| Formula | Symmetry | Case | Method | Remark | Result |
|---|---|---|---|---|---|
| SrCaSn | Pnma | temperature: 300 | ML-r2SCAN+rVV10 | - | mean lattice thermal conductivity with one isotope of each element at 300 K by the Boltzmann equation in r2SCAN 2.1 W/(m K) |
| Cd (0001) contact to ML MoSi2N4 | - | - | ML-r2SCAN+rVV10 | - | unrelaxed work of separation 0.4 J/m² |
| Hg0.4375Cd0.5625S/InAs0.3125P0.6875 on GaAs(001) | - | - | ML-HSE06 + spin-orbit coupling | this method failed a lab check | electron barrier from the first layer into the second 0.6 eV |
| PbMo6O12 | R3 | V_Mo defect, at the allowed chemical potentials that minimize its formation energy | ML-r2SCAN with HSE06 band edges | further charges may be stable | formation energy with Fermi level in mid gap 2.5 eV |